compound	symmetry	system	method	remark	result
amorphous SiO2/HfO2 interface modified by an oxide layer of 75 at.% Sm and 25 at.% Na on a cation basis	-	-	ML-r2SCAN meta-GGA	a learned potential made the glass; this method failed a lab check; the HfO2 is largely crystalline	threshold shift -0.873 V
ZnO(10-10) covered by HfSe2(0001), fit 3	-	-	ML-r²SCAN+rVV10 with HSE06 band edges	-	valence offset (film less substrate) 0.72 eV
amorphous S0.67As0.17Ga0.16	-	-	an ML model of a learned potential	-	density 2.90 g/cm³
TiAl(101) on Li3PO4(110) (lithiophosphate structure)	-	-	ML-r²SCAN+rVV10 with HSE06 band edges	-	electron barrier 3.83 eV
Fr3LiIrO4	P3	-	ML-B3LYP	without LO-TO splitting	highest zone-center phonon 756 cm⁻¹
Mg	P6/mmm	dilute Au solute	ML-r2SCAN meta-GGA	-	heat of solution from its element -1.01 eV
K3HfO3(NH2)	P-1	(010) surface, from the bulk band edges	ML-r2SCAN meta-GGA	-	ionization energy 3.64 eV
ordered Mg0.25Zn0.75S	I-42m, no. 121	Al incorporated on the Zn sublattice (AlZn), in the growth limit that most favours this defect	ML-r²SCAN with HSE06 band edges	further charges may be stable	formation energy with Fermi level in mid gap -0.46 eV
YInTe3	Pm, no. 6	-	ML-r²SCAN+rVV10	without LO-TO splitting	highest zone-center phonon 202 cm⁻¹
InGaAs2(100) [zincblende (110)] covered by trigonal La2O3(0001)	-	-	ML-r²SCAN+rVV10 with HSE06 band edges	-	valence offset (film less substrate) -2.65 eV
Li4Zn3S5	I-4m2	Y on S's site	an ML model of the study of a defect (r²SCAN, against HSE06's band edges)	further charges may be stable	defect's formation energy in mid-gap, under the growth that favours it 3.67 eV
W3Pb on top of a-HfO2	-	-	ML-r2SCAN meta-GGA	a learned potential made the glass	unrelaxed work of separation 0.52 J/m²